These calculated values have been blurred a little, so none is exact

[approximate HSE06] monoclinic ZrO2, Ga substituting for Zr as a nearest neighbour of Ti on the Zr sublattice: energy gain upon Ga_Zr(-1) + Ti_Zr(0) → Ga_Zr–Ti_Zr(-1) = -0.12 eV
[approximate r2SCAN] ZnTe, Na interstitial, q = +1, zinc-blende: activation energy for migration (in all three dimensions) = 0.94 eV
[approximate HSE06] alpha-Al2O3 in R-3c, nearest-neighbour configuration of substitutional C on the O site and the C-on-O substitution (remark: C_O–C_O(-4) may not be converged; a level of C_O–C_O may be missing): thermodynamic -2/-4 level above the valence band = 6.24 eV
[approximate HSE06] rutile SnO2, Ta-on-Sn substitution as a nearest neighbour of Sb occupying one Sn site (remark: at or just beyond a band edge in HSE06): transition level for +2/0 relative to the VBM = 2.87 eV